Machine-learning estimates for real and hypothetical materials (not first-principles results):

With an ML model of a dielectric-dependent hybrid + SOC, we obtain for β-Al1.5In0.5O3/β-Al1.25Ga0.75O3 on β-In0.25Ga1.75O3(001) (remark: this method failed a lab check) a conduction band lineup (β-Al1.25Ga0.75O3 measured from β-Al1.5In0.5O3) of 0.2 eV.

Calculations on monolayer tungsten disulfide covered by amorphous Si0.8Pr0.2O1.16N0.5 with ML-r²SCAN with hybrid band edges (remark: a learned potential made the glass; this method failed a lab check; 4f levels left out) yield a conduction band offset (CBO, Si0.8Pr0.2O1.16N0.5 minus WS2) of 2.2 eV.

Calculations on the ZnCdSe (56.25% Zn)/InAlP (81.25% In) heterojunction, (001) orientation, at the in-plane lattice constant of InP with ML-HSE06 + SOC (remark: this method failed a lab check) yield a conduction band lineup (In0.8125Al0.1875P measured from Zn0.5625Cd0.4375Se) of 0.3 eV.

Calculations on La2AlC [P21/m] with ML-r²SCAN yield an E_form of -0.3 eV atom⁻¹.

Calculations on Ag2Cu2TeO6 [C2/m] with ML-r²SCAN yield an E_form of -0.7 eV atom⁻¹.

With ML-r²SCAN+U and HSE06, we obtain for Ba2Mn4Be2GaO13 [Ima2] a static k value of 14.

Calculations on Ga5Pt14W2N36 [R-3] with ML-r²SCAN yield a shear modulus of elasticity of 161 GPa.

With ML-HSE06, we obtain for KNaEuTaO5 [P4/nmm] an E_form of -2.7 eV atom⁻¹.

With ML-r²SCAN+rVV10, we obtain for amorphous S63Ba34W3 oxide (remark: a learned potential made the glass) an E_form of -2.3 eV atom⁻¹.

Calculations on InAlAs2 covered by amorphous Ca0.5Ta0.5O1.5N0.17 with ML-r²SCAN with hybrid band edges (remark: a learned potential made the glass; this method failed a lab check) yield a conduction band offset (CBO, Ca0.5Ta0.5O1.5N0.17 minus InAlAs2) of 1.6 eV.

Calculations on the ZnCdSe (43.75% Zn)/CdMgSe (56.25% Cd) heterojunction, (110) orientation, at the in-plane lattice constant of In0.3125Ga0.6875As with ML-HSE06 + SOC (remark: this method failed a lab check) yield a valence band lineup (Zn0.4375Cd0.5625Se measured from Cd0.5625Mg0.4375Se) of 0.2 eV.

With ML-r²SCAN, we obtain for Y3AuZn3 [C2/m] an intraband plasma frequency of 2.8 eV.